Surrogate-model predictions

We ran ML-predicted r²SCAN+rVV10 on Fe(100) grown on TiO(201) and found that its work of separation is 3.38 J/m².
When C2/m TiO(20-1) on Pbcn FeAl3Si2(001) is calculated with ML-predicted r²SCAN+rVV10, the work of separation is 2.21 J/m².
We ran ML-predicted r²SCAN+rVV10 on C2/m Sr2Ru3O10(100) on Fm-3m TiC(100) and found that its work of separation is 1.01 J/m².
When Ag(100) grown on MgPd(111) is calculated with ML-predicted r²SCAN+rVV10, the work of separation is 2.26 J/m².